tetragonal intermetallic Nb<sub>2</sub>Cu<sub>6</sub>Ag<sub>2</sub>Ir (space group #79) was studied in ML-r2SCAN, where its heat of formation equals 0.02 eV per atom.

rhombohedral intermetallic HfNiZn (space group #166) was studied in ML-r2SCAN, where its heat of formation equals -0.38 eV per atom.

orthorhombic LaY<sub>7</sub>H<sub>8</sub>O<sub>8</sub> (space group #40) was studied in ML-r2SCAN, where its heat of formation equals -2.48 eV per atom.

Within ML-r2SCAN+rVV10, triclinic neodymium cobalt aluminum sulfide Nd<sub>3</sub>CoAlS<sub>7</sub> (space group #1) is found to have a heat of formation of -1.86 eV per atom.